## MoN (101̄1) (P6₃mc) with a SrGa₄ (112) (I4/mmm) overlayer
ML-r2SCAN+rVV10 results
remark: this method failed a lab check
work of separation: 2.22 J/m²

## Im-3m Fe(111) on I4/m Hf5Te4(110)
ML-r2SCAN+rVV10 results
remark: this method failed a lab check
work of separation: 2.07 J/m²

## GeO₂ (011̄1) (P3₁21) with a ZrN (100) (Fm3̄m) overlayer, lattice match 2
ML-r2SCAN+rVV10 results
remark: this method failed a lab check
work of separation: 2.77 J/m²

## Cmc21 Ca3Ti2O7(100) on P4mm BaTiO3(110)
ML-r2SCAN+rVV10 results
remark: this method failed a lab check
work of separation: 1.24 J/m²

## BeSe (110) (F4̄3m) with a Si₂N₂O (110) (Cmc2₁) overlayer
ML-r2SCAN+rVV10 results
remark: this method failed a lab check
work of separation: 1.10 J/m²

## CdZnTe₂ (001) (P4̄m2) [zincblende (100)] with a HfGeTe₄ (010) (Cmc2₁) overlayer
ML-r2SCAN+rVV10 results
remark: this method failed a lab check
work of separation: 0.24 J/m²

## Na₂HgO₂ (001) (I4/mmm) with a CuAlTe₂ (001) (I4̄2d) overlayer, lattice match 3
ML-r2SCAN+rVV10 results
remark: this method failed a lab check
work of separation: 0.15 J/m²

## CaZnF₄ (001) (I4₁/a) with a NaF (100) (Fm3̄m) overlayer
ML-r2SCAN+rVV10 results
remark: this method failed a lab check
work of separation: 0.53 J/m²

## CuGaSe₂ (101) (I4̄2d) with a WSe₂ (0001) (P6₃/mmc) overlayer
ML-r2SCAN+rVV10 results
remark: this method failed a lab check
work of separation: 0.23 J/m²

## InSe (0001) (P6₃/mmc) with a NdSe (100) (Fm3̄m) overlayer
ML-r2SCAN+rVV10 results
remark: this method failed a lab check
work of separation: 0.76 J/m²

## LiCl (100) (Fm3̄m) with an Ir₃Si₄ (100) (Pnma) overlayer
ML-r2SCAN+rVV10 results
remark: this method failed a lab check
work of separation: 0.42 J/m²

## F-43m CdTe(110) on R-3m CuAlO2(01-12)
ML-r2SCAN+rVV10 results
remark: this method failed a lab check
work of separation: 0.43 J/m²

## SnF₃ (100) (Fm3̄m) with a Ru₇B₃ (112̄0) (P6₃mc) overlayer
ML-r2SCAN+rVV10 results
remark: this method failed a lab check
work of separation: 1.09 J/m²

## AuZn (111) (Pm3̄m) with a C (0001) (P6₃/mmc) overlayer
ML-r2SCAN+rVV10 results
remark: this method failed a lab check
work of separation: 0.45 J/m²

## SrBr₂ (100) (P4/n) with a Nb₅Te₄ (100) (I4/m) overlayer
ML-r2SCAN+rVV10 results
remark: this method failed a lab check
work of separation: 0.25 J/m²

## BaMg₂Sb₂ (0001) (P3̄m1) with a CuInS₂ (103) (I4̄2d) overlayer
ML-r2SCAN+rVV10 results
remark: this method failed a lab check
work of separation: 0.99 J/m²

## I4/mcm RbN3(112) on R-3 Ba2BiSbO6(11-20)
ML-r2SCAN+rVV10 results
remark: this method failed a lab check
work of separation: 0.60 J/m²

## BN (110) (F4̄3m) with a HoMg (110) (Pm3̄m) overlayer
ML-r2SCAN+rVV10 results
remark: this method failed a lab check
work of separation: 1.94 J/m²

## P63/mmc Ti2AlN(0001) on Pm-3m RbHgF3(100)
ML-r2SCAN+rVV10 results
remark: this method failed a lab check
work of separation: 5.36 J/m²

## GeAsSe (001) (Pnna) with a NbSe₂ (0001) (P6₃/mmc) overlayer
ML-r2SCAN+rVV10 results
remark: this method failed a lab check
work of separation: 0.27 J/m²

## Fm-3m VH2(111) on R-3c AlF3(10-14)
ML-r2SCAN+rVV10 results
remark: this method failed a lab check
work of separation: 0.62 J/m²

## BeO (0001)A (P6₃mc) with a NaMgF₃ (101) (Pnma) overlayer
ML-r2SCAN+rVV10 results
remark: this method failed a lab check
work of separation: 1.59 J/m²

## Cu₆Sn₅ (100) (C2/c) with a Cu₂ZnSnSe₄ (100) (I4̄) overlayer
ML-r2SCAN+rVV10 results
remark: this method failed a lab check
work of separation: 1.24 J/m²

## BaTiO₃ (100) (P4mm) with a MnMg (110) (P4/mmm) overlayer
ML-r2SCAN+rVV10 results
remark: this method failed a lab check
work of separation: 1.93 J/m²

## GaN (0001)B (P6₃mc) with a Tm (0001) (P6₃/mmc) overlayer, lattice match 4
ML-r2SCAN+rVV10 results
remark: this method failed a lab check
work of separation: 4.39 J/m²

## HoRh (110) (Pm3̄m) with a BaMoO₃ (100) (Pm3̄m) overlayer
ML-r2SCAN+rVV10 results
remark: this method failed a lab check
work of separation: 2.40 J/m²

## YSi (010) (Cmcm) with a Tl (0001) (P6₃/mmc) overlayer
ML-r2SCAN+rVV10 results
remark: this method failed a lab check
work of separation: 1.32 J/m²

## P21/c As2Se3(010) on Cm B4C(010)
ML-r2SCAN+rVV10 results
remark: this method failed a lab check
work of separation: 2.02 J/m²

## P41212 Ti5Si4(100) on P42/mnm SnO2(101)
ML-r2SCAN+rVV10 results
remark: this method failed a lab check
work of separation: 3.87 J/m²

## Fm-3m NbN(100) on P4/nmm NdSF(001)
ML-r2SCAN+rVV10 results
remark: this method failed a lab check
work of separation: 1.01 J/m²

## GdGaO₃ (110) (Pnma) with an AlAs (110) (F4̄3m) overlayer
ML-r2SCAN+rVV10 results
remark: this method failed a lab check
work of separation: 1.66 J/m²

## PbSe (100) (Fm3̄m) with a SrMg₂Bi₂ (0001) (P3̄m1) overlayer
ML-r2SCAN+rVV10 results
remark: this method failed a lab check
work of separation: 0.73 J/m²